# A fitted model's guesses for known or invented materials (not calculations)

Formula, Functional, Remark, Result
CaGeO3/Sr0.5Ca0.5HfO3 heterostructure (substrate: SrTiO3(001)), an ML model of a dielectric-dependent hybrid + SOC, this method failed a lab check, barrier height for electrons going from CaGeO3 to Sr0.5Ca0.5HfO3 2.54 eV
KTa0.25Nb0.75O3/PbTiO3 heterostructure (substrate: BiInO3(001)), an ML model of a dielectric-dependent hybrid + SOC, this method failed a lab check, barrier height for electrons going from KTa0.25Nb0.75O3 to PbTiO3 0.22 eV
SrSnO3/KTa0.75Nb0.25O3 on PrScO3(001), an ML model of a dielectric-dependent hybrid + SOC, this method failed a lab check, barrier height for electrons going from SrSnO3 to KTa0.75Nb0.25O3 -0.42 eV
BaTi0.75Ge0.25O3/K0.5Na0.5SbO3 on BaSn0.25Ge0.75O3(001), an ML model of a dielectric-dependent hybrid + SOC, this method failed a lab check, barrier height for electrons going from BaTi0.75Ge0.25O3 to K0.5Na0.5SbO3 -1.71 eV
β-(Al0.75Ga0.25)2O3/β-Al0.25In0.25Ga1.5O3 heterostructure (substrate: β-AlIn0.5Ga0.5O3(001)), an ML model of a dielectric-dependent hybrid + SOC, this method failed a lab check, barrier height for electrons going from β-Al1.5Ga0.5O3 to β-Al0.25In0.25Ga1.5O3 -1.20 eV
AgTa0.75Nb0.25O3/YInO3 on KTaO3(001), an ML model of a dielectric-dependent hybrid + SOC, this method failed a lab check, barrier height for electrons going from AgTa0.75Nb0.25O3 to YInO3 1.41 eV
PbZr0.75Sn0.25O3/PbSnO3 on BaSn0.75Ge0.25O3(001), an ML model of a dielectric-dependent hybrid + SOC, this method failed a lab check, barrier height for electrons going from PbZr0.75Sn0.25O3 to PbSnO3 -0.50 eV
KNbO3/Sr0.5Pb0.5Sn0.75Ge0.25O3 heterostructure (substrate: NaTaO3(001)), an ML model of a dielectric-dependent hybrid + SOC, this method failed a lab check, barrier height for electrons going from KNbO3 to Sr0.5Pb0.5Sn0.75Ge0.25O3 0.81 eV
PbHf0.25Ti0.75O3/CaSnO3 heterostructure (substrate: AgNbO3(001)), an ML model of a dielectric-dependent hybrid + SOC, this method failed a lab check, barrier height for electrons going from PbHf0.25Ti0.75O3 to CaSnO3 0.79 eV
β-Al1.25In0.25Ga0.5O3/β-(Al0.75Ga0.25)2O3 heterostructure (substrate: β-Ga2O3(010)), an ML model of a dielectric-dependent hybrid + SOC, this method failed a lab check, barrier height for electrons going from β-Al1.25In0.25Ga0.5O3 to β-Al1.5Ga0.5O3 0.72 eV
LaGaO3/NaSbO3 heterostructure (substrate: LaAlO3(001)), an ML model of a dielectric-dependent hybrid + SOC, this method failed a lab check, barrier height for electrons going from LaGaO3 to NaSbO3 -2.70 eV
NaSbO3/CaSnO3 heterostructure (substrate: SrTiO3(001)), an ML model of a dielectric-dependent hybrid + SOC, this method failed a lab check, barrier height for electrons going from NaSbO3 to CaSnO3 1.90 eV
SrSn0.5Ti0.5O3/KTa0.75Nb0.25O3 heterostructure (substrate: BiSc0.75In0.25O3(001)), an ML model of a dielectric-dependent hybrid + SOC, this method failed a lab check, barrier height for electrons going from SrSn0.5Ti0.5O3 to KTa0.75Nb0.25O3 -1.46 eV
KNbO3/PbTiO3 heterostructure (substrate: BaTiO3(001)), an ML model of a dielectric-dependent hybrid + SOC, this method failed a lab check, barrier height for electrons going from KNbO3 to PbTiO3 0.48 eV
KTaO3/Ba0.5Sr0.5Hf0.5Ge0.5O3 on Ba0.5Ca0.5Sn0.75Ti0.25O3(001), an ML model of a dielectric-dependent hybrid + SOC, this method failed a lab check, barrier height for electrons going from KTaO3 to Ba0.5Sr0.5Hf0.5Ge0.5O3 2.80 eV
Ba0.5Sr0.5TiO3/SrSnO3 heterostructure (substrate: K0.5Na0.5Nb0.5Sb0.5O3(001)), an ML model of a dielectric-dependent hybrid + SOC, this method failed a lab check, barrier height for electrons going from Ba0.5Sr0.5TiO3 to SrSnO3 0.31 eV
PbSnO3/CaSnO3 heterostructure (substrate: BaHf0.75Ti0.25O3(001)), an ML model of a dielectric-dependent hybrid + SOC, this method failed a lab check, barrier height for electrons going from PbSnO3 to CaSnO3 0.16 eV
β-AlIn0.25Ga0.75O3/β-AlIn0.5Ga0.5O3 heterostructure (substrate: β-Ga2O3(010)), an ML model of a dielectric-dependent hybrid + SOC, this method failed a lab check, barrier height for electrons going from β-AlIn0.25Ga0.75O3 to β-AlIn0.5Ga0.5O3 -0.59 eV
LaScO3/SrHfO3 heterostructure (substrate: SrZr0.5Ti0.5O3(001)), an ML model of a dielectric-dependent hybrid + SOC, this method failed a lab check, barrier height for electrons going from LaScO3 to SrHfO3 -0.35 eV
CaHfO3/La0.5Y0.5Al0.25Lu0.75O3 heterostructure (substrate: BaSnO3(001)), an ML model of a dielectric-dependent hybrid + SOC, this method failed a lab check, barrier height for electrons going from CaHfO3 to La0.5Y0.5Al0.25Lu0.75O3 0.62 eV
β-AlIn0.5Ga0.5O3/β-Al1.5In0.25Ga0.25O3 heterostructure (substrate: β-Al0.25Ga1.75O3(010)), an ML model of a dielectric-dependent hybrid + SOC, this method failed a lab check, barrier height for electrons going from β-AlIn0.5Ga0.5O3 to β-Al1.5In0.25Ga0.25O3 0.99 eV
KTa0.25Nb0.75O3/SrSnO3 heterostructure (substrate: YScO3(001)), an ML model of a dielectric-dependent hybrid + SOC, this method failed a lab check, barrier height for electrons going from KTa0.25Nb0.75O3 to SrSnO3 0.90 eV
SrSnO3/LaScO3 heterostructure (substrate: SrZrO3(001)), an ML model of a dielectric-dependent hybrid + SOC, this method failed a lab check, barrier height for electrons going from SrSnO3 to LaScO3 2.65 eV
La0.5Bi0.5ScO3/Ba0.5Sr0.5TiO3 heterostructure (substrate: PbTiO3(001)), an ML model of a dielectric-dependent hybrid + SOC, this method failed a lab check, barrier height for electrons going from La0.5Bi0.5ScO3 to Ba0.5Sr0.5TiO3 -1.22 eV
β-(Al0.375Ga0.625)2O3/β-(In0.125Ga0.875)2O3 heterostructure (substrate: β-In0.5Ga1.5O3(−201)), an ML model of a dielectric-dependent hybrid + SOC, this method failed a lab check, barrier height for electrons going from β-Al0.75Ga1.25O3 to β-In0.25Ga1.75O3 -0.52 eV
β-Ga2O3/β-(Al0.75In0.25)2O3 heterostructure (substrate: β-Al1.25In0.25Ga0.5O3(001)), an ML model of a dielectric-dependent hybrid + SOC, this method failed a lab check, barrier height for electrons going from β-Ga2O3 to β-Al1.5In0.5O3 0.78 eV
β-Ga2O3/β-Al1.25Ga0.75O3 on β-Al0.75Ga1.25O3(−201), an ML model of a dielectric-dependent hybrid + SOC, this method failed a lab check, barrier height for electrons going from β-Ga2O3 to β-Al1.25Ga0.75O3 1.07 eV
β-Al0.75Ga1.25O3/β-In0.5Ga1.5O3 on β-In0.5Ga1.5O3(−201), an ML model of a dielectric-dependent hybrid + SOC, this method failed a lab check, barrier height for electrons going from β-Al0.75Ga1.25O3 to β-In0.5Ga1.5O3 -0.54 eV
β-(Al0.625Ga0.375)2O3/β-(Al0.75In0.25)2O3 heterostructure (substrate: β-Al0.25Ga1.75O3(−201)), an ML model of a dielectric-dependent hybrid + SOC, this method failed a lab check, barrier height for electrons going from β-Al1.25Ga0.75O3 to β-Al1.5In0.5O3 -0.09 eV
LaAl0.25Sc0.75O3/PbSnO3 heterostructure (substrate: PbHf0.5Ti0.5O3(001)), an ML model of a dielectric-dependent hybrid + SOC, this method failed a lab check, barrier height for electrons going from LaAl0.25Sc0.75O3 to PbSnO3 -2.63 eV
β-(Al0.375Ga0.625)2O3/β-Al0.5In0.5GaO3 heterostructure (substrate: β-Al0.5Ga1.5O3(001)), an ML model of a dielectric-dependent hybrid + SOC, this method failed a lab check, barrier height for electrons going from β-Al0.75Ga1.25O3 to β-Al0.5In0.5GaO3 -0.74 eV
Sr0.5Pb0.5Zr0.25Ge0.75O3/PbTiO3 heterostructure (substrate: Ba0.5Sr0.5Zr0.75Hf0.25O3(001)), an ML model of a dielectric-dependent hybrid + SOC, this method failed a lab check, barrier height for electrons going from Sr0.5Pb0.5Zr0.25Ge0.75O3 to PbTiO3 -0.66 eV